Mg3Pd/SiO2 by ML-r²SCAN (remark: a learned potential made the glass) => work of separation with slabs frozen at the interface geometry 1.21 J/m2
tetragonal Mn2Al5 (space group P4/mbm, No. 127), Al–Mn antisite pair, charge: 0 by ML-r²SCAN => swap energy ΔE_swap for two nearby atoms 1.04 eV
β-Al1.25In0.25Ga0.5O3/β-Al0.75Ga1.25O3 on β-AlGaO3(−201) by an ML model of a dielectric-dependent hybrid with spin–orbit coupling (remark: this method failed a lab check) => conduction band offset ΔEc (positive if lower in β-Al1.25In0.25Ga0.5O3) -0.14 eV
KTaO3/K0.5Na0.5Ta0.75Nb0.25O3 heterojunction, pseudomorphic on YIn0.75Lu0.25O3(001) by an ML model of a dielectric-dependent hybrid with spin–orbit coupling (remark: this method failed a lab check) => conduction band offset ΔEc (positive if lower in KTaO3) -0.14 eV
amorphous Si37Zr24Pt20Hf19 oxide by ML-r2SCAN+rVV10 (remark: a learned potential made the glass) => Young's modulus E 87 GPa
cubic Ca4Al3 (space group I-43d, No. 220) by ML-r2SCAN+rVV10 => rigidity modulus 18.9 GPa
SnSi/ZrO2 by ML-r²SCAN (remark: a learned potential made the glass) => work of separation with slabs frozen at the interface geometry 1.14 J/m2
triclinic Cs2SnGe2I6O22 (space group P-1, No. 2) by ML-r²SCAN (remark: without LO-TO splitting) => ω_max(Γ) 845 1/cm